Surrogate-model predictions

formula  method  W_sep [J/m²]
cubic YZn(111) deposited on hexagonal ScB2(10-11)  ML-r2SCAN+rVV10  2.86